Estimated by a model fitted to DFT

surrogate r²SCAN+rVV10 gives Pm-3m ErMg(111) on P-3m1 La2O3(0001) (remark: this method failed a lab check: work of separation) a work of separation of 1.52 J/m².